Estimated by a model fitted to DFT

{"compound": "monoclinic HfO2", "system": "F_O-K_i complex", "method": "estimated HSE06", "fixed-charge binding energy for F_O(-1) + K_i(-1) → F_O–K_i(-2) [eV]": 0.69}
{"compound": "anatase TiO2", "system": "Mg on the Ti sublattice directly beside one F atom in an interstitial position", "method": "ML-HSE06", "remark": "shallow levels aren't counted", "transition level above valence band (+1/0) [eV]": 0.8}
{"compound": "zinc-blende GaSb", "system": "Mo_i in charge state +1", "method": "estimated r2SCAN", "kinetic barrier to long-range diffusion [eV]": 0.81}
{"compound": "monoclinic ZrO2", "space_group": "P21/c", "system": "nearest-neighbour pair of W substituting for Zr and substitutional Sr on the Zr site", "method": "estimated HSE06", "remark": "shallow levels aren't counted", "ε(+3/+2) measured down from the conduction band edge [eV]": 4.94}
{"compound": "cubic AlAs", "system": "one F atom in place of a host As atom next to Te occupying one As site", "method": "ML-HSE06", "remark": "shallow levels aren't counted", "thermodynamic +1/-1 level above the valence band [eV]": 1.58}
{"compound": "diamond", "system": "nearest-neighbour configuration of Sn on the C sublattice and the Te_C substitutional defect", "method": "surrogate HSE06", "binding energy of the pair in charge state 0 [eV]": -1.21}
{"compound": "β-Si3N4", "space_group": "P63/m", "system": "C substituting for Si and a single C atom replacing Si on neighbouring sites", "method": "ML-HSE06", "binding energy, neutral complex from neutral partners [eV]": 0.48}
{"compound": "wurtzite ZnO", "system": "nearest-neighbor pair of titanium on the zinc site and gallium on the zinc site", "method": "ML-estimated HSE06", "binding energy evaluated at mid-gap [eV]": -0.91}
{"compound": "InP", "system": "pair made of P-site Se and vanadium in an interstitial position", "method": "ML-HSE06", "binding energy E_b (energy released on pairing) for neutral pair from neutral constituents [eV]": 0.23}
{"compound": "SiGe, ordered as zinc blende (the real alloy is random)", "system": "Ni(i) in charge state 0", "method": "estimated HSE06", "rate-limiting migration barrier [eV]": 0.47}
{"compound": "sinoite (Si2N2O)", "system": "Ag on Si's site next to Ta on Si's site", "method": "surrogate HSE06", "remark": "shallow levels aren't counted", "-3/-4 level, VBM-referenced [eV]": 6.23}
{"compound": "Y2O3", "space_group": "Ia-3", "system": "interstitial P atoms in the +3 charge state, bixbyite", "method": "estimated r2SCAN", "kinetic barrier to long-range diffusion [eV]": 1.73}
{"compound": "zinc-blende GaAs", "system": "In substituting for Ga as a nearest neighbour of Ag at a site normally held by Ga", "method": "ML-HSE06", "binding energy when E_F lies at the conduction band's bottom [eV]": -0.03}
{"compound": "wurtzite GaN", "system": "interstitially diffusing As in charge state +1", "method": "ML-predicted r2SCAN", "migration energy [eV]": 1.01}
{"compound": "beta-Ga2O3", "space_group": "C2/m", "system": "S_O-W_Ga pair", "method": "ML-estimated HSE06", "remark": "shallow levels aren't counted", "ε(+2/+1) above the valence band maximum [eV]": 2.29}
{"compound": "hexagonal La2O3", "system": "Mo on La's site next to Zr on La's site", "method": "ML-HSE06", "remark": "shallow levels aren't counted", "-2/-3 level relative to the VBM [eV]": 4.93}
{"compound": "zircon, ZrSiO4", "system": "nearest-neighbor pair of Zn in place of one Si atom and an As atom occupying an O site", "method": "surrogate HSE06", "remark": "shallow levels aren't counted", "ε(0/-1) − E_V [eV]": 2.92}
{"compound": "zircon-type HfSiO4", "system": "nearest-neighbor pair of molybdenum in place of one hafnium atom and silver substituting for hafnium", "method": "surrogate HSE06", "remark": "shallow levels aren't counted", "position of the -1/-2 level above the VBM [eV]": 3.5}
{"compound": "rhombohedral LiTaO3", "system": "W atom at an interstitial site carrying total charge +1", "method": "ML-predicted HSE06", "migration barrier [eV]": 1.79}
{"compound": "zinc-blende ZnTe", "system": "-2 state of vacancy-mediated Be_Zn (V_Zn partner)", "method": "estimated r2SCAN", "migration barrier [eV]": 1.46}
{"compound": "CaF2", "space_group": "Fm-3m", "system": "Br replacing a F atom beside As in place of one Ca atom", "method": "ML-predicted HSE06", "remark": "shallow levels aren't counted", "(+3/+1) level measured from the valence band maximum [eV]": 2.52}
{"compound": "GaP", "system": "interstitial Sn atom in charge state +2, zinc-blende", "method": "ML-predicted HSE06", "kinetic barrier to long-range diffusion [eV]": 1.38}
{"compound": "In2O3", "system": "interstitial Cr atoms in the +1 charge state, bixbyite", "method": "ML-HSE06", "energy barrier for diffusion (excluding formation) [eV]": 0.89}
{"compound": "α-Al2O3", "system": "substitutional Te on the O site immediately neighbouring Zn substituting for Al", "method": "ML-estimated HSE06", "binding energy of the pair in charge state +4 [eV]": 2.54}
{"compound": "zinc-blende ZnS", "system": "Ti replacing a Zn atom paired with an extra, interstitial O atom", "method": "surrogate HSE06", "fixed-charge binding energy for Ti_Zn(+1) + O_i(-2) → Ti_Zn–O_i(-1) [eV]": 1.36}
{"compound": "MgO", "space_group": "Fm-3m", "system": "Cl on O's site next to Li on Mg's site", "method": "ML-HSE06", "remark": "shallow levels aren't counted", "+1/0 level relative to the VBM [eV]": 0.13}
{"compound": "wurtzite BeO", "system": "Fe_Be-Cr_i complex", "method": "ML-predicted HSE06", "fixed-charge binding energy for Fe_Be(+1) + Cr_i(+3) → Fe_Be–Cr_i(+4) [eV]": -1.99}
{"compound": "alpha-quartz SiO2", "space_group": "P3221", "system": "nearest-neighbor pair of Cd at a Si site and an Al_Si substitution", "method": "ML-estimated HSE06", "charge-conserving binding energy for Al_Si(-1) + Cd_Si(-2) → Al_Si–Cd_Si(-3) [eV]": -2.02}
{"compound": "tetragonal SrTiO3", "system": "Ga at a Sr site paired with Zr substituting for Sr", "method": "ML-predicted HSE06", "remark": "shallow levels aren't counted", "CBM-referenced depth of ε(0/-1) [eV]": 0}
{"compound": "bulk 2H-WSe2", "system": "P_W-Si_W pair", "method": "ML-estimated HSE06", "energy gain upon P_W(-1) + Si_W(-2) → P_W–Si_W(-3) [eV]": -0.67}
{"compound": "bulk 2H-WS2", "system": "Sb atom at an interstitial site with charge +1", "method": "estimated r2SCAN", "activation energy for migration [eV]": 1.14}
{"compound": "Hf0.5Zr0.5O2 in hafnia's polar orthorhombic form, with Hf and Zr in alternate (001) planes", "system": "complex of Mg substituting for Zr and Al substituting for Hf at nearest-neighbour separation", "method": "estimated HSE06", "energy released by the reaction Al_Hf(-1) + Mg_Zr(-2) → Al_Hf–Mg_Zr(-3) [eV]": -0.1}